ML-r²SCAN predicts that trigonal Ca1 O27 Si4 Y12 (space group P-3, No. 147) has a high-frequency dielectric constant ε∞ of 3.61. ML-r²SCAN+U+rVV10 and HSE06 predicts that orthorhombic La2 O6 Tb1 Ti1 (space group Cmc21, No. 36) has a high-frequency dielectric constant ε∞ of 4.10. ML-r²SCAN predicts that monoclinic H4 Mg1 N2 Se2 Zr1 (space group P21, No. 4) has an electronic part of the relative permittivity at the r²SCAN level of 4.61. ML-HSE predicts that MgFeTi2O6 (space group C2/c) has a high-frequency dielectric constant ε∞ of 4.11. ML-r²SCAN predicts that triclinic Bi4 Ce1 O8 (space group P-1, No. 2) has an electronic part of the relative permittivity at the r²SCAN level of 5.58. ML-HSE predicts that trigonal Ca2 Ga2 S4 Se1 (space group P-3m1, No. 164) has a high-frequency dielectric constant ε∞ of 5.13. ML-r²SCAN gives Ag2InGdO4 (space group P-3m1) a high-frequency dielectric constant ε∞ of 4.96. ML-r²SCANh predicts that cubic Cl1 F7 K1 Ru1 Sn1 (space group Pn-3m, No. 224) has a high-frequency dielectric constant ε∞ of 2.26. ML-r²SCAN and HSE06 gives CsO3 (space group Imm2) a high-frequency dielectric constant ε∞ of 2.30. ML-HSE predicts that orthorhombic Ca1 Mo4 O18 P4 Sr1 (space group Pnma, No. 62) has a high-frequency dielectric constant ε∞ of 3.34. ML-r²SCANh gives rhombohedral Mo2 O6 Sr1 (space group R-3, No. 148) a high-frequency dielectric constant ε∞ of 4.39. ML-r²SCAN gives tetragonal Cs1 F5 Li4 (space group I4/m, No. 87) an electronic part of the relative permittivity at the r²SCAN level of 2.13. ML-r²SCAN predicts that tetragonal Al4 Be4 Ca1 N8 Sr1 (space group P4/m, No. 83) has an electronic part of the relative permittivity at the r²SCAN level of 4.72. ML-r²SCAN predicts that triclinic Bi3 Mg10 O16 Y1 (space group P1, No. 1) has an electronic part of the relative permittivity at the r²SCAN level of 4.29. ML-HSE gives tetragonal Ga1 O6 Ti3 (space group I-42d, No. 122) a high-frequency dielectric constant ε∞ of 5.12. ML-HSE predicts that tetragonal F4 Sn1 Sr1 (space group P4/mmm, No. 123) has a high-frequency dielectric constant ε∞ of 2.77.